Approximate values from a learned model for materials that may not exist:

formula  symmetry  system  functional  remark  result
BaCaLaF7  #5  -  ML-DFT (r2SCAN)  -  static dielectric constant κ 11.2
(02-21) Mg8In21Be3 surface  #160  -  ML-DFT (r2SCAN)  -  hydrogen adsorption energy calculated with the r²SCAN functional -0.03 eV
β-In0.25Ga1.75O3/β-Al1.25Ga0.75O3 on β-Al0.75Ga1.25O3(001)  -  -  an ML model of a dielectric-dependent hybrid with spin–orbit coupling  this method failed a lab check  VBM of β-In0.25Ga1.75O3 relative to β-Al1.25Ga0.75O3 0.27 eV
interface of AlxGa1−xAs (x = 0.6875) with Al0.375Ga0.625As0.9375P0.0625 on InP(001)  -  -  ML-HSE06 with spin–orbit coupling  this method failed a lab check  VBM of Al0.6875Ga0.3125As relative to Al0.375Ga0.625As0.9375P0.0625 -0.18 eV
K4YNp3O12  #12  migration of the K vacancy, ion charge: 2, path: the easiest  ML-r²SCAN+U on a learned potential's paths  -  migration barrier E_m 1.25 eV
As2TeS2  #2  at 300 K  ML-r²SCAN+rVV10  -  k_L (no isotope scattering) 1.23 W/(m K)
La3MgAlS7  #4  -  ML-r²SCAN+rVV10  -  formation enthalpy -2.14 eV atom⁻¹
Sb2TeS2  #160  -  ML-r²SCAN+rVV10  -  direction-averaged phonon thermal conductivity of the isotopically pure crystal at 300 K from the Boltzmann transport equation with r2SCAN 1.25 W/(m K)
Cs6Ca5Sn5Te11  #14  at 300 K  ML-r²SCAN+rVV10  -  k_L (no isotope scattering) 0.36 W/(m K)
Hf0.74Al0.2Sc0.06OxNy glass (N/(N+O) = 0.22)  -  -  ML-r²SCAN+rVV10  a learned potential made the glass  Young's modulus 160 GPa
V3Sn on β-Ga2O3(010)  -  -  ML-r²SCAN with HSE06 band edges  this method failed a lab check  Schottky barrier to the conduction band 0.27 eV
(11-20) BiFeTeO6 surface  #164  -  ML-DFT (r2SCAN)  -  γ_surf 0.89 J m⁻²
interface of GaAs1−xSbx (x = 0.75) with In0.125Ga0.875As0.25Sb0.75 on In0.75Al0.25As(001)  -  -  ML-HSE06 with spin–orbit coupling  this method failed a lab check  VBM of GaAs0.25Sb0.75 relative to In0.125Ga0.875As0.25Sb0.75 -0.05 eV
Si0.8125Ge0.125Sn0.0625/Si0.78125Ge0.21875 on Si(110)  -  -  ML-HSE06 with spin–orbit coupling  this method failed a lab check  VBM of Si0.8125Ge0.125Sn0.0625 relative to Si0.78125Ge0.21875 0.17 eV
(121) BaSrHf2O6 surface  #44  -  ML-RPBE  -  RPBE E_ad(CO) -0.55 eV
YGaSe3  P21  -  ML-r²SCAN+rVV10  -  CBM effective mass 0.59 m0